Mg<sub>2</sub>NiPt in Cmmm, No. 65 / ML-r²SCAN / smallest intraband plasma frequency: 5.4 eV
Cu<sub>5</sub>Al<sub>2</sub>Te<sub>7</sub> in C2, No. 5 / ML-r2SCAN+rVV10 / smallest intraband plasma frequency: 2.7 eV
Ca<sub>3</sub>Pd<sub>5</sub> in Fdd2, No. 43 / ML-r²SCAN / smallest intraband plasma frequency: 2.8 eV
Mn6Ga in C2/m / ML-r²SCAN / smallest intraband plasma frequency: 2.3 eV
Sc<sub>2</sub>MgHf in R-3m, No. 166 / ML-r²SCAN / smallest intraband plasma frequency: 1.6 eV
HfMg<sub>14</sub>Zr<sub>2</sub>As<sub>7</sub>Se<sub>46</sub> in P6/mmm, No. 191 / ML-r²SCAN / smallest intraband plasma frequency: 0.5 eV
GdEr<sub>12</sub>Sn<sub>2</sub>Sb<sub>3</sub> in Amm2, No. 38 / ML-r²SCAN / smallest intraband plasma frequency: 1.3 eV
Nb<sub>2</sub>Ga<sub>3</sub>Si<sub>2</sub> in C2/m, No. 12 / ML-r²SCAN / smallest intraband plasma frequency: 3.2 eV
Sc<sub>3</sub>Se<sub>2</sub>Mg in P4/mmm, No. 123 / ML-r²SCAN / smallest intraband plasma frequency: 2.2 eV
Ce<sub>2</sub>Si<sub>4</sub>SbIr<sub>5</sub>Pt<sub>6</sub> in Pmc2<sub>1</sub>, No. 26 / ML-r²SCAN / smallest intraband plasma frequency: 1.2 eV
SiSbV<sub>2</sub>S<sub>6</sub> in P2<sub>1</sub>/m, No. 11 / ML-r²SCAN / smallest intraband plasma frequency: 0.2 eV
Pt<sub>4</sub>Zn in I4/m, No. 87 / ML-r²SCAN / smallest intraband plasma frequency: 3.1 eV
Sc<sub>2</sub>Ir<sub>3</sub>Ga<sub>9</sub> in Cmcm, No. 63 / ML-r²SCAN / smallest intraband plasma frequency: 2.5 eV
Co13SnPd4Au3 in P3m1 / ML-r²SCAN / smallest intraband plasma frequency: 4.3 eV
Ca<sub>5</sub>Zn<sub>6</sub> in Cmmm, No. 65 / ML-r²SCAN / smallest intraband plasma frequency: 3.3 eV
Ba2CaTi2AgIn3 in Amm2 / ML-r²SCAN / smallest intraband plasma frequency: 1.2 eV
LaFe<sub>2</sub>Co in R-3m, No. 166 / ML-r²SCAN / smallest intraband plasma frequency: 2.1 eV
BaGa4Ge in Cmcm / ML-r²SCAN / smallest intraband plasma frequency: 3.4 eV
Pd<sub>8</sub>GeP<sub>2</sub> in P-3m1, No. 164 / ML-r²SCAN / smallest intraband plasma frequency: 3.6 eV
CrRh<sub>8</sub> in I4/mmm, No. 139 / ML-r²SCAN / smallest intraband plasma frequency: 6.2 eV
Pr<sub>2</sub>Zn<sub>4</sub>GaSi<sub>3</sub> in P-4m2, No. 115 / ML-r²SCAN / smallest intraband plasma frequency: 2.5 eV
CaFe<sub>4</sub>Ga<sub>4</sub>Ge<sub>2</sub> in Cc, No. 9 / ML-r²SCAN / smallest intraband plasma frequency: 1.5 eV
TaNbIr in C2/m, No. 12 / ML-r²SCAN / smallest intraband plasma frequency: 4.0 eV
Y<sub>3</sub>Sc<sub>3</sub>VBi<sub>2</sub> in P-62m, No. 189 / ML-r2SCAN+rVV10 / smallest intraband plasma frequency: 1.2 eV
Ba<sub>2</sub>La<sub>11</sub>In<sub>15</sub>Rh<sub>3</sub>Au<sub>8</sub> in P-1, No. 2 / ML-r²SCAN / smallest intraband plasma frequency: 1.7 eV
Ba<sub>3</sub>Ti<sub>3</sub>V<sub>2</sub>Co in I4/mcm, No. 140 / ML-r²SCAN / smallest intraband plasma frequency: 1.1 eV
Hf<sub>6</sub>Co<sub>5</sub>Tc<sub>5</sub>C<sub>5</sub>S<sub>4</sub> in C2, No. 5 / ML-r²SCAN / smallest intraband plasma frequency: 0.8 eV
Ta<sub>2</sub>RhB<sub>2</sub> in P4/mbm, No. 127 / ML-r²SCAN / smallest intraband plasma frequency: 3.3 eV
Ni<sub>2</sub>PtIn<sub>4</sub> in R-3m, No. 166 / ML-r²SCAN / smallest intraband plasma frequency: 4.8 eV
Y<sub>4</sub>ZnGa<sub>3</sub> in Imm2, No. 44 / ML-r²SCAN / smallest intraband plasma frequency: 1.7 eV
Nb<sub>6</sub>Al<sub>6</sub>VNi<sub>2</sub>Ir in P222, No. 16 / ML-r²SCAN / smallest intraband plasma frequency: 1.6 eV
Ge<sub>2</sub>Te<sub>7</sub>Ir<sub>4</sub>Pd<sub>2</sub>Ru in P1, No. 1 / ML-r²SCAN / smallest intraband plasma frequency: 1.6 eV